Estimated by a model fitted to DFT

| formula | theory | remark | separation work [J/m²] |
|---|---|---|---|
| Co₂Si(100) deposited on Mg₂V₂O₇(001) | estimated r2SCAN+rVV10 | this method failed a lab check: work of separation | 1.78 |